Estimates for ideal, clean interfaces

Formula, Theory, Remark, W_sep [J/m^2]
Be (0001) deposited on Ta-terminated TaN (0001) (ε-TaN type), surrogate r2SCAN+rVV10, "this method has passed no lab check, and failed one on pairs that react", 4.76
Pt2Ge (11-21) on Ba3V2O8 (0001), surrogate r2SCAN+rVV10, this method failed a lab check: work of separation, 0.73
K (110) deposited on Sr-terminated cubic perovskite-structured SrMoO3 (001), surrogate r2SCAN+rVV10, "this method has passed no lab check, and failed one on pairs that react", 0.37
InTe (111) on GaP (111)A, surrogate r2SCAN+rVV10, this method failed a lab check: work of separation, 1.21
Bi (01-12) on TiO2 (100) [P42/mnm], surrogate r2SCAN+rVV10, this method failed a lab check: work of separation, 0.3
Zr3Ge (100) on HfW2 (100), surrogate r2SCAN+rVV10, -, 4.78
P21/c SrBiO3(010) on Pm-3m CsBr(110), surrogate r2SCAN+rVV10, -, 0.54
Ag (111) deposited on scheelite-structured LiYF4 (112), surrogate r2SCAN+rVV10, this method failed a lab check: a work of adhesion's change between two substrates, 0.37